Estimates for ideal, clean interfaces

formula, method, remark, work of separation [J/m²]
Cu(110)/Ta(100) stack, ML-predicted r2SCAN+rVV10, -, 4.06
P63/m Nb3S4(10-10) on P4/mmm MnPt(110), ML-predicted r2SCAN+rVV10, -, 1.82
I4/mcm Mo5Si3(100) on Fm-3m ScN(100), ML-predicted r2SCAN+rVV10, this method failed a lab check: work of separation, 2.16
Ag₂F(101̄0)/MgAu(110) stack, ML-predicted r2SCAN+rVV10, -, 2.24
LiI(111)/InP(110) stack, ML-predicted r2SCAN+rVV10, -, 0.34
BaCu₂Se₂(001)/ZnGeO₃(0001) stack, ML-predicted r2SCAN+rVV10, -, 0.97
Fm-3m TaC(100) on P4mm PbTiO3(100), ML-predicted r2SCAN+rVV10, this method failed a lab check: work of separation, 1.56
P63/mcm Ti5Si3(10-11) on P21/m HfSe3(001), ML-predicted r2SCAN+rVV10, this method failed a lab check: work of separation, 2.69
MnO(100)/Cs₂HgO₂(001) stack, ML-predicted r2SCAN+rVV10, -, 0.54
Sb(011̄5)/HoHg(100) stack, ML-predicted r2SCAN+rVV10, -, 2.18
Pnma PdGe(101) on Pm-3m TmAu(100), ML-predicted r2SCAN+rVV10, -, 3.18
NbAs(103)/Co₂FeSi(110) stack, ML-predicted r2SCAN+rVV10, -, 2.84
V₂GaC(0001)/SrHCl(001) stack, ML-predicted r2SCAN+rVV10, this method failed a lab check: work of separation, 0.77
β-W(100)/Na(110) stack, ML-predicted r2SCAN+rVV10, -, 1.66
LaSn₃(111)/ZnCr₂O₄(111) stack, ML-predicted r2SCAN+rVV10, this method failed a lab check: work of separation, 1.42
CuSbS₂(001)/PbF₂(111) stack, ML-predicted r2SCAN+rVV10, -, 0.36
Ru(101̄0)/TiO₂(100) [P4₂/mnm] stack, ML-predicted r2SCAN+rVV10, this method failed a lab check: work of separation, 1.37
SiC₂N₄(100)/Ba₃In₂O₆(001) stack, ML-predicted r2SCAN+rVV10, -, 0.53
YGa₂(101̄1)/DyH₂(111) stack, ML-predicted r2SCAN+rVV10, -, 1.52
ErMg(100)/Ni₃Se₂(101̄1) stack, ML-predicted r2SCAN+rVV10, -, 3.02
Immm Ti3B4(001) on Cmcm CaTi2O4(010), ML-predicted r2SCAN+rVV10, -, 3.36
Ru(101̄0)/In(101) stack, ML-predicted r2SCAN+rVV10, -, 3.14
Zr(101̄0)/ZrPtGe(101) stack, ML-predicted r2SCAN+rVV10, -, 3.91
PrMg₂(110)/LuRh₂(100) stack, ML-predicted r2SCAN+rVV10, -, 3.37
Pt₂Ge(101̄0)/Ca₃V₂O₈(100) stack, ML-predicted r2SCAN+rVV10, this method failed a lab check: work of separation, 0.96
P63/mmc Tc(10-10) on Fm-3m Co2MnSi(111), ML-predicted r2SCAN+rVV10, -, 4.75
TiAl₃(001)/Be(101̄1) stack, ML-predicted r2SCAN+rVV10, -, 3.32
Pd₂Si(112̄1)/Nb₅Si₃(110) stack, ML-predicted r2SCAN+rVV10, -, 3.69
Cu(100)/Ni₂In₃(011̄1) stack, ML-predicted r2SCAN+rVV10, -, 2.27
hexagonal Co(0001)/CoSi(110) stack, ML-predicted r2SCAN+rVV10, -, 3.7
Pm-3m HoRh(110) on P4132 Ta3Al2C(100), ML-predicted r2SCAN+rVV10, -, 3.54
Re(0001) on top of Si-ended RuSi(111), ML-predicted r2SCAN+rVV10, "this method has passed no lab check, and failed one on pairs that react", 4.29